Compound	Method	Remark	Conduction-band edge of the second layer above that of the first layer [eV]
β-Al$_{1.25}$Ga$_{0.75}$O$_{3}$/β-Al$_{1.25}$In$_{0.25}$Ga$_{0.5}$O$_{3}$ interface, pseudomorphic on β-Al$_{1.5}$In$_{0.5}$O$_{3}$(001)	an ML model of a dielectric-dependent hybrid + SOC	this method failed a lab check	-0.45
Ba0.5Sr0.5HfO3/SrZrO3 on LaInO3(001)	an ML model of a dielectric-dependent hybrid + SOC	this method failed a lab check	-0.15
SrZrO$_{3}$/KTaO$_{3}$ interface, pseudomorphic on NdScO$_{3}$(001)	an ML model of a dielectric-dependent hybrid + SOC	this method failed a lab check	-1.85
NaTa$_{0.5}$Sb$_{0.5}$O$_{3}$/SrTiO$_{3}$ interface, pseudomorphic on BaTiO$_{3}$(001)	an ML model of a dielectric-dependent hybrid + SOC	this method failed a lab check	-0.67
β-Al$_{0.75}$In$_{0.5}$Ga$_{0.75}$O$_{3}$/β-Al$_{0.75}$In$_{0.25}$GaO$_{3}$ interface, pseudomorphic on β-AlIn$_{0.5}$Ga$_{0.5}$O$_{3}$(001)	an ML model of a dielectric-dependent hybrid + SOC	this method failed a lab check	0.34
LaScO$_{3}$/K$_{0.5}$Ag$_{0.5}$Ta$_{0.5}$Sb$_{0.5}$O$_{3}$ interface, pseudomorphic on SrTiO$_{3}$(001)	an ML model of a dielectric-dependent hybrid + SOC	this method failed a lab check	-1.67
β-Al$_{0.25}$Ga$_{1.75}$O$_{3}$/β-In$_{0.5}$Ga$_{1.5}$O$_{3}$ interface, pseudomorphic on β-Al$_{0.25}$Ga$_{1.75}$O$_{3}$(010)	an ML model of a dielectric-dependent hybrid + SOC	this method failed a lab check	-0.78
Y0.5Bi0.5ScO3/KTaO3 on SrTiO3(001)	an ML model of a dielectric-dependent hybrid + SOC	this method failed a lab check	-1.50
β-In$_{0.25}$Ga$_{1.75}$O$_{3}$/β-Al$_{0.25}$In$_{0.25}$Ga$_{1.5}$O$_{3}$ interface, pseudomorphic on β-Al$_{0.25}$Ga$_{1.75}$O$_{3}$(−201)	an ML model of a dielectric-dependent hybrid + SOC	this method failed a lab check	0.16
AgNbO$_{3}$/LaScO$_{3}$ interface, pseudomorphic on K$_{0.5}$Ag$_{0.5}$NbO$_{3}$(001)	an ML model of a dielectric-dependent hybrid + SOC	this method failed a lab check	3.19
β-Al$_{1.25}$In$_{0.25}$Ga$_{0.5}$O$_{3}$/β-Al$_{0.25}$Ga$_{1.75}$O$_{3}$ interface, pseudomorphic on β-In$_{0.25}$Ga$_{1.75}$O$_{3}$(010)	an ML model of a dielectric-dependent hybrid + SOC	this method failed a lab check	-0.52
PbTiO3/KTa0.75Nb0.25O3 on Sr0.5Ca0.5HfO3(001)	an ML model of a dielectric-dependent hybrid + SOC	this method failed a lab check	0.03
PbHf$_{0.75}$Sn$_{0.25}$O$_{3}$/SrTiO$_{3}$ interface, pseudomorphic on KNbO$_{3}$(001)	an ML model of a dielectric-dependent hybrid + SOC	this method failed a lab check	-0.17
β-Al$_{1.25}$Ga$_{0.75}$O$_{3}$/β-Al$_{0.5}$Ga$_{1.5}$O$_{3}$ interface, pseudomorphic on β-Al$_{0.75}$Ga$_{1.25}$O$_{3}$(001)	an ML model of a dielectric-dependent hybrid + SOC	this method failed a lab check	-0.77
Ba$_{0.5}$Ca$_{0.5}$HfO$_{3}$/Sr$_{0.5}$Pb$_{0.5}$SnO$_{3}$ interface, pseudomorphic on KNbO$_{3}$(001)	an ML model of a dielectric-dependent hybrid + SOC	this method failed a lab check	-1.72
Sr0.5Ca0.5Zr0.75Ti0.25O3/SrTiO3 on SrTiO3(001)	an ML model of a dielectric-dependent hybrid + SOC	this method failed a lab check	-0.86
LaSc$_{0.75}$Lu$_{0.25}$O$_{3}$/Ba$_{0.5}$Pb$_{0.5}$TiO$_{3}$ interface, pseudomorphic on PrScO$_{3}$(001)	an ML model of a dielectric-dependent hybrid + SOC	this method failed a lab check	-3.01
PbHf$_{0.25}$Sn$_{0.75}$O$_{3}$/Ba$_{0.5}$Sr$_{0.5}$GeO$_{3}$ interface, pseudomorphic on KNbO$_{3}$(001)	an ML model of a dielectric-dependent hybrid + SOC	this method failed a lab check	-2.19
La$_{0.5}$Y$_{0.5}$Al$_{0.75}$Sc$_{0.25}$O$_{3}$/PbHfO$_{3}$ interface, pseudomorphic on NaNbO$_{3}$(001)	an ML model of a dielectric-dependent hybrid + SOC	this method failed a lab check	-2.83
SrSn$_{0.5}$Ti$_{0.5}$O$_{3}$/SrZr$_{0.25}$Ti$_{0.75}$O$_{3}$ interface, pseudomorphic on NdScO$_{3}$(001)	an ML model of a dielectric-dependent hybrid + SOC	this method failed a lab check	-1.09
BaSnO3/BiInO3 on La0.5Bi0.5Al0.25In0.75O3(001)	an ML model of a dielectric-dependent hybrid + SOC	this method failed a lab check	1.41
NaSbO3/SrZr0.25Sn0.75O3 on Y0.5Bi0.5ScO3(001)	an ML model of a dielectric-dependent hybrid + SOC	this method failed a lab check	2.58
β-Al0.5In0.25Ga1.25O3/β-Sc2O3 on β-Al1.25In0.5Ga0.25O3(001)	an ML model of a dielectric-dependent hybrid + SOC	this method failed a lab check	1.07
Ba$_{0.5}$Pb$_{0.5}$TiO$_{3}$/K$_{0.5}$Na$_{0.5}$NbO$_{3}$ interface, pseudomorphic on LaScO$_{3}$(001)	an ML model of a dielectric-dependent hybrid + SOC	this method failed a lab check	-0.28
β-AlGaO3/β-Al0.5In0.25Ga1.25O3 on β-AlIn0.5Ga0.5O3(010)	an ML model of a dielectric-dependent hybrid + SOC	this method failed a lab check	-0.80
Na$_{0.5}$Ag$_{0.5}$SbO$_{3}$/NaTaO$_{3}$ interface, pseudomorphic on SrTiO$_{3}$(001)	an ML model of a dielectric-dependent hybrid + SOC	this method failed a lab check	2.06
LaInO$_{3}$/CaSnO$_{3}$ interface, pseudomorphic on KTa$_{0.25}$Nb$_{0.75}$O$_{3}$(001)	an ML model of a dielectric-dependent hybrid + SOC	this method failed a lab check	-1.11
BaZrO3/Sr0.5Pb0.5ZrO3 on GdScO3(001)	an ML model of a dielectric-dependent hybrid + SOC	this method failed a lab check	0.18
Sr$_{0.5}$Pb$_{0.5}$HfO$_{3}$/LaAl$_{0.5}$Y$_{0.5}$O$_{3}$ interface, pseudomorphic on SrTiO$_{3}$(001)	an ML model of a dielectric-dependent hybrid + SOC	this method failed a lab check	2.06
β-Al$_{1.5}$Ga$_{0.5}$O$_{3}$/β-In$_{0.25}$Ga$_{1.75}$O$_{3}$ interface, pseudomorphic on β-Al$_{1.5}$In$_{0.25}$Ga$_{0.25}$O$_{3}$(010)	an ML model of a dielectric-dependent hybrid + SOC	this method failed a lab check	-1.80
KTaO$_{3}$/AgTaO$_{3}$ interface, pseudomorphic on GdScO$_{3}$(001)	an ML model of a dielectric-dependent hybrid + SOC	this method failed a lab check	0.16
La$_{0.5}$Y$_{0.5}$GaO$_{3}$/K$_{0.5}$Na$_{0.5}$Ta$_{0.25}$Nb$_{0.75}$O$_{3}$ interface, pseudomorphic on SrTiO$_{3}$(001)	an ML model of a dielectric-dependent hybrid + SOC	this method failed a lab check	-2.61